# Properties predicted by machine learning for materials that may not exist (not simulated directly)

SnHf (Amm2) was studied in ML-DFT-r2SCAN (remark: without LO-TO splitting), where its top optical phonon equals 187 cm-1.

Within ML-DFT-r2SCAN, Ra₃SrMg₄F₁₆ (Cm, No. 8) (remark: without LO-TO splitting) is found to have a top optical phonon of 528 cm-1.

BaCrTeO₆ (C2, No. 5) was studied in ML-r2SCAN+U (remark: without LO-TO splitting), where its top optical phonon equals 715 cm-1.

Within ML-r2SCAN+rVV10, La₄SnTe₄ (C2/m, No. 12) (remark: without LO-TO splitting) is found to have a top optical phonon of 148 cm-1.

LuVRh₂SbAs (P-4m2, No. 115) was studied in ML-DFT-r2SCAN (remark: without LO-TO splitting), where its top optical phonon equals 254 cm-1.

Within ML-HSEsol, PbHgS2 (I-42d) (remark: without LO-TO splitting) is found to have a top optical phonon of 286 cm-1.

Within ML-DFT-r2SCAN, Ba₄As₂S₁₁O₆ (Cm, No. 8) (remark: without LO-TO splitting) is found to have a top optical phonon of 952 cm-1.

Within ML-r2SCAN+U, YNi₂SbO₆ (R3, No. 146) (remark: without LO-TO splitting) is found to have a top optical phonon of 685 cm-1.

CaAc₂ZrO₇ (Imma, No. 74) was studied in ML-DFT-r2SCAN (remark: without LO-TO splitting), where its top optical phonon equals 737 cm-1.

ScCr6Te8 (P-3m1) was studied in ML-r2SCAN+rVV10 (remark: without LO-TO splitting), where its top optical phonon equals 235 cm-1.

Within ML-DFT-r2SCAN, CdSiP₂ chalcopyrite (remark: without LO-TO splitting) is found to have a top optical phonon of 482 cm-1.

BaV2O6 (Pbam) was studied in ML-r2SCANh (remark: without LO-TO splitting), where its top optical phonon equals 966 cm-1.

Bi₂Te₂Se (R-3m, No. 166) was studied in ML-DFT-r2SCAN (remark: without LO-TO splitting), where its top optical phonon equals 157 cm-1.

Within ML-DFT-r2SCAN, BaCaB₂O₅ (P2₁/c, No. 14) (remark: without LO-TO splitting) is found to have a top optical phonon of 1432 cm-1.

BaPbSnF₆ (P4/nmm, No. 129) was studied in ML-r2SCAN+U (remark: without LO-TO splitting), where its top optical phonon equals 415 cm-1.

BiTiNbO₆ (P-31c, No. 163) was studied in ML-DFT-r2SCAN (remark: without LO-TO splitting), where its top optical phonon equals 729 cm-1.